Pb(111) on a KCl(001) substrate; ML-r²SCAN+rVV10 with HSE06 band edges; electron barrier 2.89 eV
Mg2CdAl3(20-21) surface (space group P6_3/mmc, no. 194); ML-r2SCAN meta-GGA; work function 3.94 eV
Cs3Si2GeS9(11-1) surface (space group P2_1/c, no. 14); ML-r²SCAN+rVV10; surface energy 0.22 J/m²
Hf0.5Al0.29Nb0.21O1.96 glass; ML-r2SCAN meta-GGA (remark: a learned potential made the glass); static dielectric constant 17.1
TiRu4Ga3 (space group I4/mmm); ML-DFT (PBEsol); shear modulus 104 GPa
VN on a ZnS(110) substrate; ML-r2SCAN meta-GGA; interface energy 0.87 J/m²
Bi0.5Y0.5GaO3/SrTi0.5Hf0.5O3 heterojunction on NdGaO3(001); an ML model of a dielectric-dependent hybrid + spin-orbit coupling (remark: this method failed a lab check); electron barrier from the first layer into the second -0.58 eV
TmCe3Al8 (space group R3m); ML-r2SCAN meta-GGA; resistivity at 300 K 58 μΩ cm
Se3Co2Sb2(101) surface (space group I4/mmm, no. 139); ML-r2SCAN meta-GGA; work function 4.78 eV
ZrN(100)–1L-SnS2 interface; ML-r²SCAN+rVV10 with HSE06 band edges (remark: this method failed a lab check); electron barrier 0.18 eV
Al4Ga3Co6BW (space group Pmm2, no. 25), neutral Ga-site vacancy, Ga-rich; ML-r2SCAN meta-GGA; formation energy 1.54 eV
WBrCl3 (space group P4mm, no. 99); ML-r²SCAN+D4; shear modulus 8.3 GPa
CsNbTeO6 (space group Imma, no. 74), neutral O-site vacancy, O-rich; ML-r2SCAN meta-GGA; formation energy 2.35 eV
IrTe2–1L-WSe2 interface; ML-r²SCAN+rVV10 with HSE06 band edges (remark: this method failed a lab check); electron barrier 1.24 eV
AgCuHgSiSe4 (space group I-4, no. 82), N-on-Se substitution; ML-r²SCAN with HSE06 band edges (remark: further charges may be stable); transition level above valence band (0/-1) 0.09 eV
Hf5W3O19 (space group P-1, no. 2); ML-r²SCAN0; electronic permittivity 4.23